Values estimated by a neural network for known or invented materials.

compound & symmetry & method & r2SCAN plasma frequency [eV] \\
\hline
GaHf$_3$N & Cmcm & ML-DFT (r2SCAN) & 4.09 \\